Compound & Space group & Method & Elastic constant C$_{11}$ [GPa] \\
\hline
MnTlRePb$_2$WO$_9$ & Cm, No. 8 & ML-r²SCAN+U & 149 \\
Rh2SiSb & P21/m & ML-r2SCAN meta-GGA & 273 \\
Y$_3$Zn$_2$Au$_5$F$_{24}$ & P2$_1$/m, No. 11 & ML-r2SCAN meta-GGA & 80 \\
Sr$_2$Ca$_2$Co$_3$Cu & Amm2, No. 38 & ML-r2SCAN meta-GGA & 66 \\
V$_5$Ge$_2$ & Cmcm, No. 63 & ML-r2SCAN meta-GGA & 254 \\
Sc$_3$TiB$_7$ & Cmcm, No. 63 & ML-r2SCAN meta-GGA & 447 \\
Sr2Ca2PAsO & I4mm & ML-r²SCAN+rVV10 & 132 \\
KCoPO$_6$ & P312, No. 149 & ML-r²SCAN+U & 220 \\